Estimated by a model fitted to DFT

Calculations on KNiF3(100)/SrBi2Ta2O9(100) with estimated r2SCAN+rVV10 yield a work of separation of 1.15 J/m².
With estimated r2SCAN+rVV10, we obtain for Cc Cu2GeSe3(010) on F-43m GaN(110) a work of separation of 1.03 J/m².